A fitted model's guesses for known or invented materials (not calculations):

* amorphous Sr0.9Sc0.1O1.05 on GaN: ML-r2SCAN with hybrid band edges (remark: a learned potential made the glass; this method failed a lab check) electron barrier 1.14 eV
* amorphous Tm2O3 on GaN: ML-r2SCAN with hybrid band edges (remark: a learned potential made the glass; this method failed a lab check; 4f levels left out) electron barrier 1.33 eV
* a-La0.8Zr0.2O1.6/AlGaAs2 interface: ML-r2SCAN with hybrid band edges (remark: a learned potential made the glass; this method failed a lab check) electron barrier 1.32 eV
* amorphous La0.7Si0.3O1.65 on InAs: ML-r2SCAN with hybrid band edges (remark: a learned potential made the glass; this method failed a lab check) electron barrier 3.80 eV